crystal  symmetry  functional  estimated band gap [eV]
tetragonal BeZnSiS<sub>4</sub>  I-4, #82  ML-HSE  4.12
monoclinic Bi<sub>3</sub>AsS<sub>6</sub>  P2<sub>1</sub>/m, #11  ML-evGW0  1.28
orthorhombic LaAuTe<sub>2</sub>  Pnnm, #58  ML-HSE06+D3  1.03
GeSn2O6  Pbcn  ML-HSE  3.23
monoclinic NaCdBe<sub>2</sub>(BO<sub>3</sub>)<sub>2</sub>F  Pc, #7  ML-HSE  5.65
tetragonal ScGaSn<sub>2</sub>  P4/mmm, #123  ML-HSE  0.00
tetragonal RbMn<sub>4</sub>Br<sub>9</sub>  I4<sub>1</sub>/a, #88  ML-HSE  4.59
monoclinic LiSb<sub>3</sub>O<sub>8</sub>  P2<sub>1</sub>/c, #14  ML-HSE  3.01
Li2PtF6  P42/mnm  ML-HSE  4.74
trigonal Na<sub>2</sub>BeGeAs<sub>2</sub>  P3m1, #156  ML-HSE  1.07
hexagonal Si<sub>3</sub>P<sub>2</sub>  P6<sub>3</sub>/mmc, #194  ML-HSE  1.02
monoclinic C<sub>5</sub>H<sub>7</sub>BClNO<sub>2</sub>  Pc, #7  ML-HSE  4.61